Estimates for ideal, clean interfaces

La2O3(0001) [P-3m1] covered by FeNi3(110) [Pm-3m] / estimated r²SCAN+rVV10 (remark: this method failed a lab check: work of separation) / work of separation (WoS): 1.92 J/m^2
BeO(10-10) [P6_3mc] covered by Ca2GeO4(100) [Pnma] / estimated r²SCAN+rVV10 / work of separation (WoS): 0.83 J/m^2
Mo(110)/Ta-terminated TaN(10−12) (tungsten carbide structure) / estimated r²SCAN+rVV10 (remark: this method has passed no lab check, and failed one on pairs that react) / interfacial cleavage energy: 4.6 J/m^2
CdS(100) [F-43m] covered by BaZnO2(01-12) [P3_121] / estimated r²SCAN+rVV10 / work of separation (WoS): 1.07 J/m^2
MgSiN2(100) [Pna2_1] covered by La(111) [Fm-3m] / estimated r²SCAN+rVV10 (remark: this method failed a lab check: work of separation) / work of separation (WoS): 2.26 J/m^2
CaCrO4(100) [I4_1/amd] covered by Li2Te(110) [Fm-3m] / estimated r²SCAN+rVV10 / work of separation (WoS): 0.68 J/m^2
Te2O5(100) [P2_1] covered by TaIr3(111) [Pm-3m] / estimated r²SCAN+rVV10 (remark: this method failed a lab check: work of separation) / work of separation (WoS): 2.76 J/m^2
Ti2GaC(0001) [P6_3/mmc] covered by C(0001) [P6_3/mmc] / estimated r²SCAN+rVV10 / work of separation (WoS): 2.27 J/m^2
Ba2ZrS4(001) [I4/mmm] covered by GaN(10-10) [P6_3mc] / estimated r²SCAN+rVV10 / work of separation (WoS): 1.38 J/m^2
Ta5Si3(101) [I4/mcm] covered by MoO2(100) [P2_1/c] / estimated r²SCAN+rVV10 / work of separation (WoS): 2.91 J/m^2
P63/mmc V2GaC(0001) on C2/m As2Te3(100) / estimated r²SCAN+rVV10 (remark: this method failed a lab check: work of separation) / work of separation (WoS): 2.89 J/m^2
Fdd2 Y3Ge5(011) on Pm-3m HoTl(100) / estimated r²SCAN+rVV10 / work of separation (WoS): 2.42 J/m^2
Ag2ZnSiS4(010) [Pc] covered by Sr2ZnN2(110) [I4/mmm] / estimated r²SCAN+rVV10 / work of separation (WoS): 0.8 J/m^2
P6/mmm TiB2(0001) on Fm-3m NdSb(100) / estimated r²SCAN+rVV10 / work of separation (WoS): 2.52 J/m^2
Cr3C2(001) [Pnma] covered by LaRu2(111) [Fd-3m] / estimated r²SCAN+rVV10 / work of separation (WoS): 3.04 J/m^2
Fe3O4(100) [Fd-3m] covered by CoPt(001) [P4/mmm] / estimated r²SCAN+rVV10 / work of separation (WoS): 3.01 J/m^2